Calculated results with some random noise added

approximate HSE06 gives the nitrogen-nitrogen pair (Nᵢ–Nᵢ) in monoclinic hafnium(IV) oxide (P2₁/c) (remark: N_i–N_i(+6) may not be converged; N_i can rearrange into a lower defect) a binding energy (positive if they attract) (N_i(+3) + N_i(+3) → N_i–N_i(+6)) of -1.49 eV.
approximate HSE06 predicts that Al on Hf's site next to La on Hf's site in HfZrO4 (Pc) (an ordered alloy) (remark: the host may rearrange around Al_Hf–La_Hf(+2); the host may rearrange around Al_Hf(+1); the host may rearrange around La_Hf(+1)) has a binding energy (positive if they attract) (Al_Hf(+1) + La_Hf(+1) → Al_Hf–La_Hf(+2)) of 1.74 eV.
approximate HSE06 predicts that F on O's site next to In on Ga's site in beta-Ga2O3 (C2/m) has a binding energy (positive if they attract) (F_O(+1) + In_Ga(0) → F_O–In_Ga(+1)) of 0.18 eV.
approximate r²SCAN predicts that vacancy-mediated boron diffusion on the carbon sublattice in 3C-carborundum (F4̄3m) (singly positive) has a migration barrier (in all three dimensions) of 5.6 eV.
approximate HSE06 gives the vacancy-strontium pair (V_O–Sr_Zr) in monoclinic zirconium(IV) oxide (P2₁/c) (remark: the host may rearrange around Sr_Zr–v_O(+2)) a transition level above valence band (+2/0) of 1.35 eV.
approximate HSE06 predicts that the carbon-boron pair (C_N–B_Si) in β-trisilicon tetranitride has a binding energy (positive if they attract) (B_Si(-1) + C_N(+1) → B_Si–C_N(0)) of 0.96 eV.
approximate HSE06 gives the silicon-cadmium pair (Si_Ga–Cd_Ga) in zinc-blende gallium monophosphide (F4̄3m) a binding energy (positive if they attract) (Fermi level at the valence band's top) of 0.45 eV.
approximate HSE06 predicts that interstitial nitrogen (Nᵢ) diffusion in ordered crystalline indium gallium zinc oxide (P2/m) (triply positive) has a migration barrier (along [0 1 0]) of 1.29 eV.
approximate HSE06 predicts that the tin-gallium pair (Sn_Si–Ga_Si) in alpha-quartz silicon(IV) oxide (P3₂21) has a binding energy (positive if they attract) (Ga_Si(0) + Sn_Si(0) → Ga_Si–Sn_Si(0)) of 0.21 eV.
approximate HSE06 predicts that the lithium-iron pair (Li_Ga–Fe_Ga) in alpha-gallium mononitride has a binding energy (positive if they attract) (Fe_Ga(0) + Li_Ga(-2) → Fe_Ga–Li_Ga(-2)) of -0.19 eV.
approximate HSE06 gives the carbon-carbon pair (C_Ge–C_Ge) in germanium-I a binding energy (positive if they attract) (C_Ge(0) + C_Ge(0) + 3 e⁻ → C_Ge–C_Ge(-3)) of -0.93 eV.
approximate HSE06 gives the scandium-lithium pair (Sc_Al–Li_Al) in 2H-aluminium nitride a binding energy (positive if they attract) (Fermi level at mid-gap) of 0.25 eV.
approximate HSE06 gives Cl on O's site next to interstitial H in Cu2O (Pn-3m) (remark: the host may rearrange around Cl_O(-1)) a binding energy (positive if they attract) (Cl_O(-1) + H_i(0) → Cl_O–H_i(-1)) of 1.23 eV.
approximate HSE06 predicts that interstitial boron (Bᵢ) diffusion in zinc-blende ZnSe (F4̄3m) (singly positive) has a migration barrier (in all three dimensions) of 1 eV.
approximate HSE06 gives titanium substituting for tungsten in 2H-tungsten(IV) selenide (P6₃/mmc) a transition level above valence band (0/-1) of 0.33 eV.
approximate HSE06 gives H migration by the interstitial mechanism in BN (F-43m) (zinc-blende, charge -1) a migration barrier (in all three dimensions) of 1.62 eV.
approximate HSE06 predicts that P on C's site next to interstitial C in C (Fd-3m) (remark: the host may rearrange around P_C–C_i(-1)) has a binding energy (positive if they attract) (P_C(0) + C_i(-1) → P_C–C_i(-1)) of 6.07 eV.
approximate HSE06 gives Cl on S's site next to Re on W's site in 2H-WS2 (P63/mmc) (remark: the donor level of Re_W is probably too deep) a binding energy (positive if they attract) (Cl_S(0) + Re_W(0) → Cl_S–Re_W(0)) of 1.13 eV.
approximate HSE06 predicts that vacancy-mediated arsenic diffusion on the tellurium sublattice in zinc-blende ZnTe (F4̄3m) (singly positive) has a migration barrier (in all three dimensions) of 2.43 eV.
approximate r²SCAN predicts that vacancy-mediated gallium diffusion on the tin sublattice in rutile tin(IV) oxide (P4₂/mnm) (net charge -5) (remark: r2SCAN's barrier changed by -0.32 eV from the smaller supercell to the larger, so it may not be converged in the cell's size; The guest and the vacancy have formal charges of one sign, so they may repel, and be kept together only by the definition) has a migration barrier (along [0 0 1]) of 1.93 eV.
approximate HSE06 predicts that the vacancy-vacancy pair (V_O–V_O) in wurtzite beryllium monoxide has a binding energy (positive if they attract) (between neutral defects) of 0.04 eV.
approximate r²SCAN predicts that vacancy-mediated platinum diffusion on the titanium sublattice in C54 titanium disilicide (Fddd) has a migration barrier (along [0 1 1]) of 4.66 eV.
approximate HSE06 gives S on P's site next to a vacancy of P in zinc-blende InP (F-43m) (remark: the host may rearrange around S_P–v_P(0)) a binding energy (positive if they attract) (Fermi level at the conduction band's bottom) of 0.59 eV.
approximate r²SCAN gives interstitial boron (Bᵢ) diffusion in bulk 2H-moly disulfide (P6₃/mmc) (singly negative) a migration barrier (within the (0 0 1) plane) of 0.88 eV.
approximate HSE06 predicts that the vacancy-oxygen pair (V_F–O_F) in cubic calcium difluoride (Fm3̄m) has a binding energy (positive if they attract) (between neutral defects) of 4.16 eV.
approximate HSE06 gives the hydrogen-zinc pair (Hᵢ–Zn_Si) in diamond cubic elemental silicon (Fd3̄m) a binding energy (positive if they attract) (Fermi level at the valence band's top) of 1.23 eV.
approximate r²SCAN gives vacancy-mediated gallium diffusion on the molybdenum sublattice in bcc molybdenum (Im3̄m) a migration barrier (in all three dimensions) of 1.38 eV.
approximate HSE06 predicts that the vacancy-magnesium pair (V_O–Mg_Zn) in wurtzite zinc monoxide (P6₃mc) has a binding energy (positive if they attract) (Mg_Zn(0) + v_O(+2) → Mg_Zn–v_O(+2)) of -0.41 eV.
approximate HSE06 predicts that yttrium substituting for titanium in anatase titanium(IV) oxide (I4₁/amd) has a transition level above valence band (0/-1) of 1.01 eV.